Machine-learning estimates, not calculations

crystal  symmetry  system  theory  remark  result
polar orthorhombic HfO2  -  P on Hf's site next to interstitial Li  ML-predicted HSE06  -  binding energy of the pair in charge state -2 1.59 eV
wurtzite ZnO  -  F_O-N_O pair  estimated HSE06  shallow levels aren't counted  transition level above valence band (+1/0) 0.9 eV
4H-SiC  -  nearest-neighbor pair of an extra, interstitial Li atom and a Si atom occupying a C site  surrogate HSE06  -  binding energy for all-neutral constituents 0.36 eV
bixbyite In2O3  Ia-3  substitutional Te on the O site with the Si-on-In substitution as its nearest neighbour  surrogate HSE06  shallow levels aren't counted  ε(+3/+1) above the valence band maximum 1.18 eV
ceria (CeO2)  -  Fe in place of one Ce atom next to a vacant Ce site  surrogate HSE06  shallow levels aren't counted  thermodynamic charge transition level (-1/-2) from the valence band 1.44 eV
θ-Al2O3  -  Re(Al) diffusing via V(Al), q = +1  ML-r2SCAN  -  activation energy for migration 3.19 eV
wurtzite AlN  P63mc  Zn on the Al sublattice and Zn substituting for Al side by side  ML-estimated HSE06  -  binding energy (positive if they attract) (Zn_Al(-1) + Zn_Al(-1) → Zn_Al–Zn_Al(-2)) -0.6 eV
HfZrO4  Pc  substitutional Sc on the Zr sublattice next to Y at a Hf site, an ordered alloy  estimated HSE06  shallow levels aren't counted  +1/0 thermodynamic level below the CBM 5.03 eV
cubic Sc2O3  Ia-3  vacancy of Sc next to interstitial O  surrogate HSE06  -  binding energy (positive if they attract) (v_Sc(+1) + O_i(0) → v_Sc–O_i(+1)) 2.18 eV
wurtzite GaN  P63mc  vacancy on the N sublattice directly beside Cl at a site normally held by N  ML-estimated HSE06  shallow levels aren't counted  transition level above valence band (+2/+1) 2.24 eV
Y3Al5O12  Ia-3d  B migration by the interstitial mechanism, garnet, charge -1  ML-estimated r2SCAN  -  rate-limiting migration barrier 1.35 eV
SnO2  P42/mnm  Cr_int in the +2 charge state, rutile  estimated HSE06  -  energy barrier for diffusion (excluding formation) 1 eV